Note: every value here is a machine-learned estimate of the named method's result; none was calculated or measured. Some random noise has been added.

The entry for a single sulfur interstitial at the interface of Si(100) with an overlayer of amorphous SixGe1−xO2 (x = 0.7) (remark: an idealized interface; a learned potential made the glass) records the ML-estimated r²SCAN bulk-to-interface transfer energy (dopant energy at the best interface site minus that in the semiconductor) as -1.4 eV.
Q: What is the ML-estimated r²SCAN segregation energy for tungsten at an interstitial site at the plane of contact between RhSi and Si(110) (remark: an idealized interface)? A: -2.03 eV.
For tin on a host lattice site placed at the Ti2Cu3-on-Ge(100) interface (remark: an idealized interface), the ML-estimated r²SCAN minimum segregation energy (interface minus semiconductor interior, at the most favourable site) is -0.4 eV.
If you need the dopant segregation energy (positive if the dopant prefers the semiconductor interior to every interface site) for selenium occupying one Si site located at the SiGe(110)/Ca boundary (remark: an idealized interface), ML-estimated r²SCAN gives -2.27 eV.
The interfacial dopant segregation energy obtained with ML-estimated r²SCAN for an interface between NiSi2 (fluorite type) and Ge(110) containing a single tin atom replacing Ge (remark: an idealized interface) is about -0.1 eV.
Going by ML-estimated r²SCAN, the interfacial segregation energy for the VIr3/SiGe(110) heterointerface hosting an extra sulfur atom between lattice sites (remark: an idealized interface) should be -2.11 eV.
Using ML-estimated r²SCAN, we find that the segregation energy (final minus initial energy as the dopant leaves the semiconductor interior for the best interface site) for Co (hcp) on Si(100) with a single nitrogen atom replacing Si at the interface (remark: an idealized interface) is -2.7 eV.
Using ML-estimated r²SCAN, we find that the interface segregation energy (referenced to the dopant inside the semiconductor, negative if the best interface site attracts it) for iron at an interstitial site at the interface of Si(100) with an overlayer of ScRu (relaxed from COD 1523180) (remark: an idealized interface) is -2.8 eV.
Based on ML-estimated r²SCAN, the dopant segregation energy (positive if the dopant prefers the semiconductor interior to every interface site) for zinc occupying one Si site at the interface of Si(111) with an overlayer of Ta2B (remark: an idealized interface) is estimated at -1.7 eV.
Going by ML-estimated r²SCAN, the bulk-to-interface segregation energy for YCu2 (relaxed from COD 2310298) on Ge(100) with indium occupying one Ge site at the interface (remark: an idealized interface) should be -0.94 eV.
Evaluating the interface segregation energy for an extra gold atom between lattice sites at the Zr2Si/Ge(111) interface (remark: an idealized interface) with ML-estimated r²SCAN gives -3.4 eV.
Using ML-estimated r²SCAN, we find that the dopant segregation energy (best interface site relative to the semiconductor interior, negative if the interface is preferred) for a single zirconium interstitial located at the Ge(100)/Sr boundary (remark: an idealized interface) is -1.99 eV.
The entry for the chlorine interstitial at the interface that Ge(110) forms with Ag (remark: an idealized interface) records the ML-estimated r²SCAN segregation energy per dopant atom as -1.5 eV.
We consider tin on the Ge sublattice located at the Ge(110)/Lu3Si5 boundary (remark: an idealized interface), for which the ML-estimated r²SCAN segregation energy (minimum dopant energy over interface sites minus its energy within the semiconductor) is -0.35 eV.
For one cobalt atom in an interstitial position at the Si(100) face beneath a layer of amorphous HfTiO4 (remark: an idealized interface; a learned potential made the glass), ML-estimated r²SCAN gives the segregation energy (dopant energy at the best interface site minus that inside the semiconductor) as -0.07 eV.
As for a single magnesium atom replacing Si in the interfacial region of amorphous Ta0.7Ga0.3O2.2/Si(100) (remark: an idealized interface; a learned potential made the glass), the interface segregation energy (lowest-energy interface site minus semiconductor bulk site) with ML-estimated r²SCAN comes out at -2.6 eV.
Based on ML-estimated r²SCAN, the energy of segregation (dopant at the optimal interface site minus dopant in the semiconductor) for the ScRu/Ge(100) interface with an interstitial lithium atom (remark: an idealized interface) is estimated at about -1.19 eV.
The ML-estimated r²SCAN number for the segregation energy (minimum dopant energy over interface sites minus its energy within the semiconductor) of the ZrGe (FeB type)/Si(100) heterointerface hosting a single vanadium interstitial (remark: an idealized interface) is about -1.87 eV.
